{"compound": "AlSbSe3", "space_group": "Pnma", "system": "vacancy-mediated selenium self-diffusion, ion charge: -2, path: the easiest", "method": "ML-r2SCAN+rVV10 on a learned potential's paths", "migration barrier [eV]": 0.84}
{"compound": "IrO6Sr3", "space_group": "R-3", "system": "vacancy-mediated strontium self-diffusion, ion charge: 2, path: the easiest", "method": "ML-HSE06 on a learned potential's paths", "migration barrier [eV]": 1.14}